Properties predicted by machine learning for materials that may not exist (not first-principles results):

Within ML-DFT (r2SCAN), CsLiNi2O3 [P4_2/mnm] is found to have a total IR intensity of 2410 km/mol.